Neural-network predictions for possibly hypothetical materials (not simulated directly).

[ML-r2SCAN with HSE06 band edges] MnNi3/GaN (000-1) contact (remark: this method failed a lab check): n-type Schottky barrier = 1.23 eV
[ML-r2SCAN+rVV10] amorphous 88.9ZnO–7.8Y2O3–3.3La2O3 (mol%) (remark: a learned potential made the glass): dens. = 5.56 g/cm³
[ML-DFT-HSE06] Ta3WCr8 [P-4m2]: estimated electronic band gap = 0.00 eV
[ML-DFT-r2SCAN] Ni4B3/BP (001) contact: interfacial energy per unit area (γ_int) = 1.44 J/m2
[ML-DFT-r2SCAN] crystalline Tl gate electrode on a-HfO2, with 2 O/nm² at the interface (remark: a learned potential made the glass): work of adhesion Wad for rigid separation = 1.59 J/m2
[ML-r2SCAN+rVV10 with HSE06 band edges] Fddd TiGe2(001) on P-6m2 InSe(0001) (remark: this method failed a lab check): n-type Schottky barrier = -0.26 eV
[ML-r2SCAN+rVV10] amorphous 71Ta2O5–29La2O3 (mol%) (remark: a learned potential made the glass): dens. = 7.41 g/cm³
[ML-DD-r2SCANH with spin-orbit coupling] Li2CdSnS4 [I-42m]: estimated electronic band gap = 3.74 eV